ML-r2SCAN predicts that Ca2VPd3As4 in P-4m2 has a free-carrier plasma frequency of 2.94 eV.

ML-r2SCAN gives the (011) surface of Rb4ThO4 in P-1 a VBM depth below vacuum of 2.21 eV.